Learned estimates of DFT results

[ML-HSE06+SOC] ZnTe0.5S0.5/AlAs heterojunction, pseudomorphic on CdSe0.75Te0.25(110) (remark: this method failed a lab check): barrier height for electrons going from ZnS0.5Te0.5 to AlAs = 0.10 eV
[ML-r2SCAN] Ti5P3 (Pnma), (101) surface: E_vac − E_F = 3.77 eV
[ML-r2SCAN] iridium (Fm-3m), hafnium dissolved at low concentration: impurity solution energy relative to its pure element = -2.50 eV
[ML-r2SCAN] a-Sn-Se-Sb-Te (26 at.% Se, 21 at.% Sb and 7 at.% Te, balance Sn) (remark: a learned potential made the glass): static relative permittivity ε_r = 36.8